Properties predicted by machine learning for possibly hypothetical materials (not simulated directly)

When Bi4S3Se3 (space group No. 160) (at 300 K) is calculated with ML-r2SCAN+rVV10, the isotopically pure κph is 1.81 W m-1 K-1.

We ran ML-r2SCAN+rVV10 on amorphous Al43Si34Y16B7 oxynitride with 30% N (remark: a learned potential made the glass) and found that its tensile modulus is 135 GPa.

When a film of cubic ZrB12(110) on rhombohedral SrCN2(11-20) is calculated with ML-r2SCAN+rVV10 (remark: this method failed a lab check), the separation work is 1.58 J/m^2.

When O-site Cl (Cl_O) in BiAlHf2Ti4O16 (space group No. 13) is calculated with ML-r2SCAN with HSE06 band edges (remark: further charges may be stable), the (+1/0) thermodynamic transition level above the valence band edge is 2.70 eV.

When Hg4ZnSe5 (space group No. 156) is calculated with ML-r2SCAN+rVV10, the G-modulus is 14.2 GPa.

We ran ML-r²SCAN on a Tc3Si/ZrO2 gate stack (remark: a learned potential made the glass; this method failed a lab check) and found that its effective gate work function φm,eff is 4.25 eV.

When a β-AlInxGa1−xO3 (x = 0.25)/β-Al0.5In0.25Ga1.25O3 heterostructure, coherently strained to (010)-oriented β-Ga2O3 is calculated with an ML model of a dielectric-dependent hybrid+SOC (remark: this method failed a lab check), the CBO (β-Al0.5In0.25Ga1.25O3 relative to β-AlIn0.25Ga0.75O3) is -0.40 eV.

When a (4 0 -1) slab of Sn3O (space group No. 12) is calculated with ML-PBEsol, the surface energy is 0.35 J/m^2.